Machine-learning estimates, not calculations

Calculations on hexagonal SrPd5 (0001) with a hexagonal Ru (0001) overlayer with ML-estimated r2SCAN+rVV10 yield an interface separation energy of 4.3 J/m².

Calculations on trigonal TiSe2 (0001) with a hexagonal TaSi2 (0001) overlayer with ML-estimated r2SCAN+rVV10 yield an interface separation energy of 1 J/m².

With ML-estimated r2SCAN+rVV10, we obtain for matlockite-type CaHBr (001) with a tetragonal ZnGa2Se4 (100) overlayer an interface separation energy of 0.2 J/m².

With ML-estimated r2SCAN+rVV10, we obtain for P63/mmc Be(0001) on Cmcm Pd3S(001) an interface separation energy of 2.6 J/m².

With ML-estimated r2SCAN+rVV10, we obtain for cubic CeO2 (111) with a cubic RuSi (100) overlayer an interface separation energy of 1.8 J/m².

Calculations on orthorhombic CaZrO3 (001) with a monoclinic CuAl (001) overlayer with ML-estimated r2SCAN+rVV10 (remark: this method failed a lab check: work of separation) yield an interface separation energy of 1.4 J/m².

With ML-estimated r2SCAN+rVV10, we obtain for cubic V3Ge (110) with a CrSi2-type TaGe2 (10-10) overlayer an interface separation energy of 5 J/m².

Calculations on LiTaO3 (10−10) (lithium niobate type) covered by Hf (0001) with ML-estimated r2SCAN+rVV10 (remark: this method failed a lab check: a work of adhesion's change between two substrates) yield a work of interfacial separation per unit area of 2.7 J/m².

With ML-estimated r2SCAN+rVV10, we obtain for B2 PrHg (110) with a cubic CoSi2 (110) overlayer an interface separation energy of 2.8 J/m².

Calculations on Pm-3m SrTl(110) on P-4m2 AlInP2(112) [zincblende (110)] with ML-estimated r2SCAN+rVV10 (remark: this method failed a lab check: work of separation) yield an interface separation energy of 1.4 J/m².

Calculations on rhombohedral KPrO2 (0001) with a rhombohedral Sb2Te3 (0001) overlayer with ML-estimated r2SCAN+rVV10 yield an interface separation energy of 0.3 J/m².

With ML-estimated r2SCAN+rVV10, we obtain for cubic ScPt (110) with a hexagonal Ru7B3 (11-20) overlayer an interface separation energy of 3.9 J/m².

Calculations on antifluorite K2Te (110) with a tetragonal Nb5Se4 (100) overlayer with ML-estimated r2SCAN+rVV10 (remark: this method failed a lab check: work of separation) yield an interface separation energy of 0.4 J/m².

Calculations on cubic CaSe (100) with an orthorhombic RuP2 (101) overlayer with ML-estimated r2SCAN+rVV10 yield an interface separation energy of 0.9 J/m².

Calculations on orthorhombic NbB (111) with a monoclinic Cu6Sn5 (001) overlayer with ML-estimated r2SCAN+rVV10 yield an interface separation energy of 3.1 J/m².

With ML-estimated r2SCAN+rVV10, we obtain for rhombohedral NaN3 (01-12) with a hexagonal LaCu2 (0001) overlayer (remark: this method failed a lab check: work of separation) an interface separation energy of 0.7 J/m².

Calculations on cubic ScS (100) with an antiperovskite Ti3AlC (100) overlayer with ML-estimated r2SCAN+rVV10 yield an interface separation energy of 1.9 J/m².

Calculations on B2 NdCd (111) with a hexagonal Nd (0001) overlayer with ML-estimated r2SCAN+rVV10 yield an interface separation energy of 1.9 J/m².

With ML-estimated r2SCAN+rVV10, we obtain for hexagonal LiPd (10-10) with a tetragonal TiGa3 (112) overlayer an interface separation energy of 3 J/m².

Calculations on R-3m PtCoO2(01-12) on P63/mmc Mo2GaC(10-12) with ML-estimated r2SCAN+rVV10 yield an interface separation energy of 2.4 J/m².

With ML-estimated r2SCAN+rVV10, we obtain for orthorhombic VB (010) with a cubic RuAl (111) overlayer an interface separation energy of 5.5 J/m².

With ML-estimated r2SCAN+rVV10, we obtain for NaCl-type HoS (100) with an ε-Ni3N (0001) overlayer an interface separation energy of 2.5 J/m².

Calculations on I4/mmm ZrH2(101) on I-42d MgSiAs2(001) with ML-estimated r2SCAN+rVV10 (remark: this method failed a lab check: work of separation) yield an interface separation energy of 1.8 J/m².

Calculations on trigonal Te (10-10) with a hexagonal Co (0001) overlayer with ML-estimated r2SCAN+rVV10 (remark: this method failed a lab check: work of separation) yield an interface separation energy of 2 J/m².